# Learned estimates of DFT results

PbSe(100) [Fm-3m]/Ag2BaSnSe4(010) [I222] junction, fit 2 by ML-r²SCAN+rVV10 (remark: this method failed a lab check) → ideal work of separation 0.35 J m⁻²